Surrogate-model predictions

crystal & theory & remark & work of separation W$_{sep}$ [J/m2] \\
\hline
TaNi$_2$ (001)/Mn$_2$Au (001) & ML-estimated r²SCAN+rVV10 & - & 3.72 \\
BaMoO$_3$ (100)/Sb$_2$Se$_3$ (101) & ML-estimated r²SCAN+rVV10 & this method failed a lab check: work of separation & 0.83 \\
FeRh (111)/CaMg$_2$Sb$_2$ (0001) & ML-estimated r²SCAN+rVV10 & this method failed a lab check: work of separation & 2.1 \\
Ba$_3$GeO (010)/CaCN$_2$ (01$\bar{1}$2) & ML-estimated r²SCAN+rVV10 & - & 0.71 \\
LuRh$_2$ (100)/ScPt$_3$ (110) & ML-estimated r²SCAN+rVV10 & - & 4.37 \\
InTaO$_4$ (110)/ZnPtF$_6$ (01$\bar{1}$2) & ML-estimated r²SCAN+rVV10 & - & 0.64 \\
CuTe (001)/TiO (20$\bar{1}$) & ML-estimated r²SCAN+rVV10 & - & 1.79 \\
Ni$_3$S$_2$ (21$\bar{3}$1)/cubic CdS (110) & ML-estimated r²SCAN+rVV10 & this method failed a lab check: work of separation & 0.44 \\
Immm CsS(011) on Cmcm TlI(010) & ML-estimated r²SCAN+rVV10 & - & 0.24 \\
Al (100)/Cu$_3$Sn (100) & ML-estimated r²SCAN+rVV10 & - & 2.07 \\
P42/n Zr3Ge(100) on I4/mcm Mo2B(101) & ML-estimated r²SCAN+rVV10 & - & 4.4 \\
ScSi (010)/NdHg (110) & ML-estimated r²SCAN+rVV10 & - & 1.82 \\
Sr$_3$BiN (110)/TiS$_2$ (0001) & ML-estimated r²SCAN+rVV10 & - & 1.16 \\
P63/mmc Be(0001) on Pm-3m LuPd(111) & ML-estimated r²SCAN+rVV10 & - & 2.96 \\
Pd (100)/CaMg$_2$Sb$_2$ (0001) & ML-estimated r²SCAN+rVV10 & this method failed a lab check: work of separation & 2.45 \\
Nb (100)/LiO (10$\bar{1}$2) & ML-estimated r²SCAN+rVV10 & this method failed a lab check: work of separation & 7.48 \\
LiPb (10$\bar{1}$1)/Co$_2$Si (100) & ML-estimated r²SCAN+rVV10 & - & 2.65 \\
ScNi$_2$ (110)/Hf$_2$Si (211) & ML-estimated r²SCAN+rVV10 & - & 4.03 \\
cubic La (111)/SnSe$_2$ (0001) & ML-estimated r²SCAN+rVV10 & this method failed a lab check: work of separation & 3.13 \\
SrNb$_4$O$_6$ (001)/Au (100) & ML-estimated r²SCAN+rVV10 & - & 1.76 \\
Pt$_2$Ge$_3$ (001)/LaOF (101) & ML-estimated r²SCAN+rVV10 & this method failed a lab check: work of separation & 0.9 \\
YN (100)/RbErO$_2$ (0001) & ML-estimated r²SCAN+rVV10 & - & 0.21 \\
I4/m Nb21S8(100) on P63/mmc WSe2(0001) & ML-estimated r²SCAN+rVV10 & this method failed a lab check: work of separation & 0.91 \\
YGe (010)/TmAu (111) & ML-estimated r²SCAN+rVV10 & - & 2.2 \\
ScTe (10$\bar{1}$3)/ZrTe$_2$ (0001) & ML-estimated r²SCAN+rVV10 & - & 1.09 \\
P63/mmc AlTi4N3(0001) on Pbcn W2C(010) & ML-estimated r²SCAN+rVV10 & - & 5.39 \\
Ru (10$\bar{1}$0)/SrSe (100) & ML-estimated r²SCAN+rVV10 & this method failed a lab check: work of separation & 1.88 \\
Cmcm ZrSi2(010) on Pnma GdGaO3(100) & ML-estimated r²SCAN+rVV10 & this method failed a lab check: work of separation & 1.93 \\
Pt (100)/SnTe (110) & ML-estimated r²SCAN+rVV10 & this method failed a lab check: work of separation & 2.32 \\
BaMoO$_3$ (100)/MoB$_2$ (10$\bar{1}$4) & ML-estimated r²SCAN+rVV10 & - & 2.15 \\
P4/mmm TiAlN2(001) [rock salt (100)] on Pm-3m FeCo(110) & ML-estimated r²SCAN+rVV10 & - & 3.02 \\
Im-3m Cr(100) on Fm-3m NbC(100) & ML-estimated r²SCAN+rVV10 & - & 2.69 \\